Estimates for ideal, clean interfaces

Q: What does ML-predicted r²SCAN+rVV10 give for IrGe(001) deposited on TaIr3(100)?
A: The work of separation is 4.44 J m⁻².

Task: estimate the ML-predicted r²SCAN+rVV10 result for I4/mmm TiAl3(001) on I-43d Y2C3(100).
Answer: work of separation 2.57 J m⁻²

Q: What does ML-predicted r²SCAN+rVV10 give for MnAl(201) deposited on Y2MoO6(010) (remark: this method failed a lab check: work of separation)?
A: The work of separation is 1.77 J m⁻².

Q: What does ML-predicted r²SCAN+rVV10 give for YSe(100) deposited on NbIr(101)?
A: The work of separation is 2.04 J m⁻².

Task: estimate the ML-predicted r²SCAN+rVV10 result for Pa-3 RuTe2(110) on F-43m ZrCoBi(110).
Answer: work of separation 2.23 J m⁻²

Task: estimate the ML-predicted r²SCAN+rVV10 result for PrCd(100) deposited on Si(100) (remark: this method failed a lab check: work of separation).
Answer: work of separation 3.66 J m⁻²

Q: What does ML-predicted r²SCAN+rVV10 give for NiAl(110) deposited on TaIr3(111)?
A: The work of separation is 4.24 J m⁻².

Q: What does ML-predicted r²SCAN+rVV10 give for Hf2N2S(01-11) deposited on BaMg2As2(10-11)?
A: The work of separation is 0.8 J m⁻².

Task: estimate the ML-predicted r²SCAN+rVV10 result for Mo2GaC(0001) deposited on InP(111)A (remark: this method failed a lab check: work of separation).
Answer: work of separation 3.44 J m⁻²

Task: estimate the ML-predicted r²SCAN+rVV10 result for Cd(0001) deposited on Zr2InN(0001).
Answer: work of separation 2.44 J m⁻²

Q: What does ML-predicted r²SCAN+rVV10 give for Ni3Ge(111) deposited on GaSe(0001) (P6_3/mmc) (remark: this method failed a lab check: work of separation)?
A: The work of separation is 0.62 J m⁻².

Task: estimate the ML-predicted r²SCAN+rVV10 result for Pnma ZrPtGe(001) on C2/c BiO2(111) (remark: this method failed a lab check: work of separation).
Answer: work of separation 4.36 J m⁻²

Task: estimate the ML-predicted r²SCAN+rVV10 result for SnS2(0001) deposited on BaGeF6(11-20).
Answer: work of separation 0.2 J m⁻²

Task: estimate the ML-predicted r²SCAN+rVV10 result for Pd(111) deposited on Hf(10-11).
Answer: work of separation 5.28 J m⁻²

Q: What does ML-predicted r²SCAN+rVV10 give for HoTl(110) deposited on Y3Ge5(001)?
A: The work of separation is 1.84 J m⁻².

Task: estimate the ML-predicted r²SCAN+rVV10 result for YMg(100) deposited on Zr3Ge(100).
Answer: work of separation 2.71 J m⁻²